# Approximate values from a learned model for possibly hypothetical materials

With ML-DFT-r2SCAN, we obtain for the (201) surface of Zr4GaSc (P4/mcc) a surface energy σ of 1.70 J m-2.